Machine-learning estimates for possibly hypothetical materials (not calculations).

[ML-r²SCAN, quasi-harmonic to first order] Ga6SnO10F2 (Cm): average linear CTE at 300 K (r2SCAN) = 6 ppm/°C
[ML-r²SCAN+rVV10 with HSE06 band edges] cubic BP(100) on a tetragonal MgTa2O6(100) substrate: valence band offset (BP relative to MgTa2O6) = 3.5 eV
[ML-r²SCAN with HSE06's shift] glassy As45Sb41Ge14 (remark: a learned potential made the glass; this method failed a lab check): predicted Tauc band gap = 0.4 eV
[ML-RPBE] Al4Nb2Zr (I4/mmm, No. 139), (112) facet: O adsorption energy (RPBE) = -2.0 eV
[ML-r²SCAN] Li2Mg3Zr4O14 (C2/c, No. 15): hole effective mass mp* = 6 m0
[ML-r²SCAN+rVV10] BiY3Li4Te2S6 (P222, No. 16): hole effective mass mp* = 0.6 m0
[ML-HSE06] Rb2CeAcS4 (P2/m), F on Ac's site (remark: further charges may be stable): (0/-1) charge transition level above the VBM = 1.0 eV
[ML-HSE06 + spin-orbit coupling] InP0.5625Sb0.4375/In0.1875Al0.8125Sb interface, strained to GaSb (001) (remark: this method failed a lab check): valence band offset (InP0.5625Sb0.4375 relative to In0.1875Al0.8125Sb) = -0.1 eV
[ML-r²SCAN+rVV10] OsY6Br10 (P-1, No. 2), (20-3) facet: specific surface energy = 0.2 J m⁻²
[ML-r²SCAN, quasi-harmonic to first order] CoYGeO5 (Pbam, No. 55): average linear CTE at 300 K (r2SCAN) = 6 ppm/°C
[ML-HSE06 + spin-orbit coupling] Cd0.9375Mg0.0625Te/InSb interface, strained to In0.75Ga0.25Sb (001) (remark: this method failed a lab check): conduction band offset (InSb relative to Cd0.9375Mg0.0625Te) = -0.5 eV
[ML-r²SCAN+rVV10 with HSE06 band edges] monoclinic Ga2O3(100) on a cubic C(110) substrate: valence band offset (Ga2O3 relative to C) = -1.8 eV
[ML-PBEsol + spin-orbit coupling] AgScSr2 (Cmcm, No. 63): electrical resistivity at 300 K = 95 micro-ohm cm
[ML-HSE06] ThAgNTe (P4/nmm, No. 129), (112) facet, from the bulk band edges: VBM depth below vacuum = 4.5 eV
[ML-r²SCAN] RhAsPo (P2_13, No. 198), (110) facet: energy of fluorine adsorption with the regularized-restored SCAN (r²SCAN) functional = -0.4 eV
[ML-r²SCAN and r²SCAN+rVV10] Sc5AgTe8 (P-42m, No. 111): εs = 17
[ML-r²SCAN] Zr4CLu5 (C2/m, No. 12): enthalpy of formation = -0.1 eV per atom
[an ML model of a learned potential] glassy Si0.64Zn0.36O0.87N0.51: density = 3.1 g/cc
[ML-BEEF-vdW, on RPBE's structures] Al5Ti4Zr6C8N4 (P-1, No. 2), (10-1) facet: adsorption energy ΔE_O calculated with the BEEF-vdW functional = -1.9 eV
[an ML model of a dielectric-dependent hybrid + spin-orbit coupling] Ba0.5Ca0.5Sn0.5Ti0.5O3/BaZrO3 interface, strained to NaSbO3 (001) (remark: this method failed a lab check): conduction band offset (BaZrO3 relative to Ba0.5Ca0.5Sn0.5Ti0.5O3) = 0.0 eV
[ML-r²SCAN] Al5Pd2 (P6_3/mmc, No. 194): electrical resistivity at 300 K = 15 micro-ohm cm
[ML-r²SCAN] ScGe3N4 (Cmmm, No. 65), (201) facet: vacuum work function = 3.8 eV
[ML-HSE06 + spin-orbit coupling] Zn0.375Mg0.625Se0.375Te0.625/ZnSe0.8125Te0.1875 interface, strained to InP (001) (remark: this method failed a lab check): valence band offset (Zn0.375Mg0.625Se0.375Te0.625 relative to ZnSe0.8125Te0.1875) = 0.0 eV
[ML-r²SCAN] PdBaNaH3 (P6_3/mmc, No. 194): hole effective mass mp* = 0.9 m0